{"compound": "H5OOs", "space_group": "Pna2_1, #33", "method": "ML-r2SCAN+rVV10", "hole eff. mass (c direction) [m_e]": 1.53}
{"compound": "Rb6PtAu5SnSb3", "space_group": "Pm", "method": "ML-r2SCAN+rVV10", "hole eff. mass (c direction) [m_e]": 1.04}
{"compound": "CdF8Ni2Zn", "space_group": "F222, #22", "method": "ML-r²SCAN", "hole eff. mass (c direction) [m_e]": 9.8}
{"compound": "BiCsLiTl", "space_group": "R3m, #160", "method": "ML-r2SCAN+rVV10", "hole eff. mass (c direction) [m_e]": 0.82}
{"compound": "O13RaSi3Y4", "space_group": "P6_3, #173", "method": "ML-r²SCAN", "hole eff. mass (c direction) [m_e]": 2.10}
{"compound": "BaKSb", "space_group": "P4/nmm, #129", "method": "ML-r2SCAN+rVV10", "hole eff. mass (c direction) [m_e]": 0.94}
{"compound": "Br6KLaSn", "space_group": "P312, #149", "method": "ML-r2SCAN+rVV10", "hole eff. mass (c direction) [m_e]": 4.6}
{"compound": "GeO6SrW", "space_group": "P-31c, #163", "method": "ML-r²SCAN", "hole eff. mass (c direction) [m_e]": 3.8}
{"compound": "Ge2LaO7Sc", "space_group": "C2, #5", "method": "ML-r²SCAN", "hole eff. mass (c direction) [m_e]": 3.4}
{"compound": "N4Na2PV", "space_group": "I-4, #82", "method": "ML-r²SCAN", "hole eff. mass (c direction) [m_e]": 1.94}
{"compound": "Gd7O12Sc", "space_group": "Pm, #6", "method": "ML-r²SCAN", "hole eff. mass (c direction) [m_e]": 6.2}
{"compound": "Li2S4W", "space_group": "Pnma, #62", "method": "ML-r2SCAN+rVV10", "hole eff. mass (c direction) [m_e]": 2.46}
{"compound": "AsBaO6P", "space_group": "P312, #149", "method": "ML-r²SCAN", "hole eff. mass (c direction) [m_e]": 5.0}
{"compound": "ZrPbC4O12", "space_group": "P-4b2", "method": "ML-r2SCAN+rVV10", "hole eff. mass (c direction) [m_e]": 6.4}
{"compound": "Br2ClCsCu2", "space_group": "Cmcm, #63", "method": "ML-r2SCAN+rVV10", "hole eff. mass (c direction) [m_e]": 5.2}
{"compound": "F12In3NaTl2", "space_group": "R-3m, #166", "method": "ML-r²SCAN", "hole eff. mass (c direction) [m_e]": 14.9}